Machine-learning estimates for materials that may not exist (not first-principles results)

## ZrNi$_{3}$–ZnTe(001) interface
ML-r2SCAN results
interface energy: 0.92 J/m²

## CdZn7Se8 (F-43m), Pr on Cd's site
ML-HSE06 results
remark: further charges may be stable; 4f levels left out
transition level above valence band (+1/0): 2.20 eV

## spinel Mn$_{2}$FeO$_{4}$ (I4$_{1}$/amd), (114)-oriented surface
ML-r2SCAN+U+rVV10 results
ionization potential: 4.76 eV

## Sc(0001) on CaTiO3(001) (orthorhombic perovskite structure)
ML-r2SCAN+rVV10 results
remark: this method failed a lab check
work of separation: 2.75 J/m²

## In0.6875Al0.3125As/In0.25Ga0.75As on GaAs(001)
ML-HSE06 + spin-orbit coupling results
remark: this method failed a lab check
hole barrier from the first layer into the second: -0.02 eV

## MoN–SiGe(001) interface
ML-r2SCAN with HSE06 band edges results
remark: this method failed a lab check
electron barrier: 0.76 eV

## Sr2PbTeO6 (C2/m)
ML-HSE06 results
electronic permittivity: 4.17

## Cmc21 BaZnF4(110) on I4/mmm Rb2HgO2(101)
ML-r2SCAN+rVV10 with HSE06 band edges results
valence offset (film less substrate): -2.45 eV

## Y$_{8}$CoIr$_{2}$ (C2/m)
ML-r2SCAN results
plasma frequency: 1.93 eV

## Tl(0001) on ZnO(11−20) (wurtzite structure)
ML-r2SCAN+rVV10 with HSE06 band edges results
electron barrier: -0.07 eV

## Zn3BiIr4Pt (210) (Pnma)
ML-r2SCAN+rVV10 results
work function: 4.75 eV

## KTaO$_{3}$/La$_{0.5}$Bi$_{0.5}$Al$_{0.5}$Ga$_{0.5}$O$_{3}$ heterojunction on CaHfO$_{3}$(001)
an ML model of a dielectric-dependent hybrid + spin-orbit coupling results
remark: this method failed a lab check
hole barrier from the first layer into the second: -0.46 eV

## SnMoCl6 (P-31c)
ML-r2SCAN+U+rVV10 results
hole mass: 2.82 m_e

## NaO2 (Cccm)
ML-r2SCAN, with HSE06's ε∞ results
static permittivity: 4.91

## CeRu2OsB2 (Cmmm)
ML-r2SCAN+rVV10 results
predicted band gap: 0.00 eV

## ScCu (P$\bar{6}$m2)
ML-r2SCAN results
bulk modulus: 89 GPa